# Estimates from a network trained on simulations for known or invented materials

Crystal; Space group; System; Theory; Remark; Result
CaIrSi₃(100) surface; I4mm; -; ML-DFT-r2SCAN; -; work function 4.10 eV
Ba₆RhPt; Amm2; -; ML-r2SCAN+rVV10; -; Drude plasma frequency 1.91 eV
amorphous Sb78Al22 oxynitride with 35% N; -; -; an ML model of a learned potential; -; mass density ρm 4.93 g/cm3
K₄(H₂P₂O₇)₂·H₂O; C2/c; Sr-on-K substitution (Sr_K), at the chemical potential limit most favorable to the defect; ML-r2SCAN with HSE06 band edges; further charges may be stable; formation energy for EF in the middle of the band gap 0.96 eV
Li₄BiSnO₆; C2; -; ML-DFT-HSE06; -; estimated energy band gap 1.02 eV
SrLuZnIn2; I-4m2; -; ML-DFT-r2SCAN; -; formation enthalpy -0.45 eV/atom
MgAlNOF₆; Ima2; -; ML-r2SCAN+rVV10; -; estimated energy band gap 2.71 eV
WS₂ monolayer on a ZrTe₂ electrode; -; -; ML-r2SCAN+rVV10 with HSE06 band edges; this method failed a lab check; electron barrier height 1.19 eV
V3Zr on amorphous Al2O3; -; -; ML-DFT-r2SCAN; a learned potential made the glass; unrelaxed work of separation 3.44 J/m^2
amorphous Y0.9Ga0.1O1.5 on Ge; -; -; ML-r2SCAN with hybrid band edges, after melting in r2SCAN; this method failed a lab check; electron barrier height 2.37 eV
monolayer MoS2 on AuIn2(111); -; -; ML-r2SCAN+rVV10 with HSE06 band edges; this method failed a lab check; electron barrier height 0.42 eV
Ga₅Rh(010) surface; Cmmm; -; ML-RPBE; -; energy of oxygen adsorption with the revised Perdew–Burke–Ernzerhof (RPBE) functional 0.08 eV
Mg₁₇CuAl₁₁; Cm; -; ML-DFT-r2SCAN; without LO-TO splitting; top zone-centre optical mode 353 cm^-1
Cr₂Se₃S₃; P2₁/c; -; ML-r2SCAN+rVV10; -; estimated energy band gap 0.73 eV
Li₂HfGeSe₄; P2/m; -; ML-DFT-r2SCAN; -; estimated energy band gap 0.33 eV
rubidium indium diselenide; P6₃/mmc; -; ML-DD-RSH-CAM with spin-orbit coupling; -; estimated energy band gap 2.37 eV
LiSnBrClF; Cc; -; ML-DFT-HSE06; -; estimated energy band gap 4.07 eV
In₀.₉₃₇₅Ga₀.₀₆₂₅As/AlAs₀.₆₈₇₅Sb₀.₃₁₂₅ heterojunction (substrate: InAs(001)); -; -; ML-HSE06 + SOC; this method failed a lab check; barrier height for holes going from In₀.₉₃₇₅Ga₀.₀₆₂₅As to AlAs₀.₆₈₇₅Sb₀.₃₁₂₅ 0.00 eV
Hg₂TeSe(331) surface; Cmmm; -; ML-r2SCAN+rVV10; -; surface energy per unit area 0.23 J/m^2
Na₂InGaS₄; I4̄; -; ML-DFT-r2SCAN; without LO-TO splitting; top zone-centre optical mode 353 cm^-1
Na₉Co₃BiNb₃O₁₆(011̄5) surface; R3m; -; ML-DFT-r2SCAN; -; ionisation energy 2.97 eV
Ca₂Ir₃MgGa₄; P4̄m2; -; ML-DFT-r2SCAN; -; formation enthalpy -0.58 eV/atom
CaZrO₃(010) with an InN(101̄0) overlayer; -; -; ML-r2SCAN+rVV10 with HSE06 band edges; -; barrier height for holes going from InN to CaZrO₃ 1.61 eV
glassy indium-antimony-selenium (10 at.% In, 19 at.% Sb and 71 at.% Se); -; -; ML-r2SCAN with HSE06's shift; "a learned potential made the glass; this method failed a lab check"; estimated Tauc gap 1.22 eV